Calculated results with some random noise added

bixbyite yttrium(III) oxide [Ia-3, No. 206], interstitial indium (In$_\text{i}$) diffusion, q=+3 by approximate r²SCAN → 3D migration barrier 1.38 eV
zircon-type hafnium orthosilicate [I4$_1$/amd, No. 141], interstitial hydrogen (H$_\text{i}$) diffusion, q=-1 by approximate HSE → 3D migration barrier 0.2 eV
hcp cobalt metal [P6$_3$/mmc, No. 194], interstitial carbon (C$_\text{i}$) diffusion by approximate r²SCAN → migration energy in the (0 0 1) plane 1.53 eV
tetragonal strontium titanium oxide [I4/mcm, No. 140], migration of the F$_\text{O}$–V$_\text{O}$ pair, q=+3 by approximate r²SCAN (remark: The guest and the vacancy have formal charges of one sign, so they may repel, and be kept together only by the definition) → 3D migration barrier 0.17 eV
gallium(III) phosphide, interstitial ruthenium (Ru$_\text{i}$) diffusion, q=+2 by approximate HSE (remark: At the highest saddle the closed shell isn't the lowest electronic state; If the spin changes on the way, to 2 unpaired electrons, the barrier in r2SCAN in the smaller cell could be as low as 1.57 eV) → 3D migration barrier 1.74 eV
α-quartz germanium oxide [P3$_1$21, No. 152], interstitial zirconium (Zr$_\text{i}$) diffusion, q=+4 by approximate r²SCAN → migration energy barrier along the [0 0 1] direction 0.22 eV
elemental silicon, migration of the In$_\text{Si}$–V$_\text{Si}$ pair, q=0, unpaired electrons: 1 by approximate r²SCAN → 3D migration barrier 2.63 eV
tetragonal zirconium oxide [P4$_2$/nmc, No. 137], interstitial nitrogen (N$_\text{i}$) diffusion, q=-3 by approximate r²SCAN (remark: With this defect the whole of the smaller supercell can distort from the tetragonal structure, and fall in r2SCAN by 1.6 eV; The lowest form's or the saddle's largest moves, in the smaller cell and then in HSE06, add up to over 0.8 Å, so HSE06's value is less sure) → 3D migration barrier 1.7 eV
BN [F-43m], Sn migration by the interstitial mechanism, zinc-blende, charge +2 by approximate HSE → 3D migration barrier 7.2 eV
BeO [P63mc], Cl migration by the vacancy mechanism, wurtzite, on O's site, paired with a vacancy of O, charge +1 by approximate HSE (remark: At the highest saddle the closed shell isn't the lowest electronic state) → migration energy in the (0 0 1) plane 5.38 eV
Ga2O3 [C2/m], P migration by the interstitial mechanism, β-phase, charge +5 by approximate r²SCAN (remark: In r2SCAN a form with the displaced host atom further from the guest, or the host further rearranged, lies up to 0.2 eV below the lowest compact form) → migration energy barrier along the [0 1 0] direction 2.49 eV
ordered ferroelectric hafnium zirconate [Pc, No. 7], interstitial arsenic (As$_\text{i}$) diffusion, q=-1 by approximate r²SCAN → migration energy barrier along the [0 0 1] direction 0.01 eV
bulk 2H-tungsten(IV) selenide [P6$_3$/mmc, No. 194], interstitial helium (He$_\text{i}$) diffusion, q=0 by approximate HSE → migration energy in the (0 0 1) plane 1.22 eV
anatase titania [I4$_1$/amd, No. 141], interstitial ruthenium (Ru$_\text{i}$) diffusion, q=+4, unpaired electrons: 2 by approximate r²SCAN → 3D migration barrier 1.24 eV
θ-aluminium oxide [C2/m, No. 12], interstitial indium (In$_\text{i}$) diffusion, q=+3 by approximate r²SCAN (remark: The r2SCAN search in the smaller supercell gave a path whose top lies 0.5 eV above this path's highest saddle in that same cell; In r2SCAN a form with the displaced host atom further from the guest, or the host further rearranged, lies up to 0.5 eV below the lowest compact form; The r2SCAN search in 100 sites also met a path whose top is at only about 0.8 eV) → migration energy barrier along the [0 1 0] direction 1.05 eV
indium(III) phosphide, interstitial titanium (Ti$_\text{i}$) diffusion, q=+2, unpaired electrons: 2 by approximate HSE → 3D migration barrier 0.89 eV
fluorite-type calcium difluoride [Fm-3m, No. 225], interstitial zirconium (Zr$_\text{i}$) diffusion, q=+2, unpaired electrons: 2 by approximate r²SCAN (remark: r2SCAN's barrier changed by -0.58 eV from the smaller supercell to the larger, so it may not be converged in the cell's size; The lowest form's or the saddle's largest moves, in the smaller cell and then in HSE06, add up to over 0.8 Å, so HSE06's value is less sure) → 3D migration barrier 2.4 eV
3C-carborundum [F-43m, No. 216], migration of the N$_\text{C}$–V$_\text{C}$ pair, q=+2, unpaired electrons: 1 by approximate r²SCAN → 3D migration barrier 4.65 eV
gallium(III) arsenide, migration of the B$_\text{Ga}$–V$_\text{Ga}$ pair, q=-3 by approximate r²SCAN → 3D migration barrier 3.13 eV
aluminium nitride, interstitial nickel (Ni$_\text{i}$) diffusion, q=0 by approximate r²SCAN → migration energy in the (0 0 1) plane 0.73 eV
bixbyite indium sesquioxide [Ia-3, No. 206], migration of the B$_\text{In}$–V$_\text{In}$ pair, q=-3 by approximate HSE → 3D migration barrier 2.49 eV
bixbyite scandium(III) oxide [Ia-3, No. 206], migration of the Cl$_\text{O}$–V$_\text{O}$ pair, q=+3 by approximate HSE → 3D migration barrier 1.73 eV